InAs with an a-Ga2Mg2O5 overlayer by ML-r²SCAN with hybrid band edges (remark: a learned potential made the glass; this method failed a lab check) → electron barrier 2.0 eV
amorphous Ge0.17Sb0.16Te0.57S0.1 by ML-r²SCAN+D3 (remark: a learned potential made the glass) → estimated gap without tail states 1.0 eV
RhPb2/Ge(110) interface by ML-r²SCAN with HSE06 band edges (remark: this method failed a lab check) → electron barrier 0.6 eV
monolayer TiS3 on Rh(111) by ML-r²SCAN+rVV10 → unrelaxed work of separation 2.4 J/m²